# A fitted model's guesses for real and hypothetical materials (not first-principles results)

formula & space group & functional & average electron effective mass [m₀] \\
\hline
MgAl2SiAs4 & Pmn21 & ML-DFT (r2SCAN) & 0.41 \\
Sr2Ho2O5 & P-4m2 & ML-DFT (r2SCAN) & 0.56 \\
RbSr2ScO5 & Immm & ML-DFT (r2SCAN) & 1.16 \\
Ca2PbGeTe4 & Cmmm & ML-r2SCAN+rVV10 & 0.217 \\
BaP2Se6 & P21/c & ML-DFT (r2SCAN) & 1.30 \\
La3MoO6 & P-3c1 & ML-DFT (r2SCAN) & 1.90 \\
C10H15Cl2N3Mg & P-1 & ML-r2SCAN+rVV10 & 7.0 \\
C5H5ClCuN3O2 & P2_1/c & ML-r2SCAN+U & 6.2 \\
Rb3TeF & Pm-3m & ML-r2SCAN+rVV10 & 0.30 \\
Sr2NpPuO6 & P2_1/c & ML-HSE06 with spin-orbit coupling where it matters, over all directions & 5.8 \\
Cd8Sb3PCl8 & P-1 & ML-r2SCAN+rVV10 & 0.34 \\
SrTe2O7 & Fmmm & ML-DFT (r2SCAN) & 0.47 \\
Sr3CaSi2O8 & C2/m & ML-DFT (r2SCAN) & 0.47 \\
C7H6CuIN4 & P-1 & ML-r2SCAN+rVV10 & 5.9 \\
CsLiLa2O4 & Cmcm & ML-DFT (r2SCAN) & 0.87 \\
Ba5Ga3Si2Ag15Se20 & Cc & ML-DFT (r2SCAN) & 0.234 \\
Rb3TaTeSe3 & R3m & ML-r2SCAN+rVV10 & 1.48 \\
CuGaGeSiAs4 & I-4 & ML-HSE06 with spin-orbit coupling where it matters, over all directions & 0.183 \\
BaCaPo2 & P-31m & ML-DFT (r2SCAN) & 0.39 \\
Cr8PaTiSn7As7O48 & P1 & ML-r2SCAN+U & 5.5 \\
KGaMo2O8 & P-3m1 & ML-DFT (r2SCAN) & 5.5 \\
GeMo3Se4S4 & Pmm2 & ML-r2SCAN+rVV10 & 0.61 \\
Ca4BiNTe & Cmcm & ML-r2SCAN+rVV10 & 0.33 \\
Pb3Se2Cl2 & C2/m & ML-r2SCAN+rVV10 & 0.33 \\